C₆H₄N₂Se (space group P2₁/c) | ML-r2SCAN+rVV10 | bulk modulus B_0: 12.0 GPa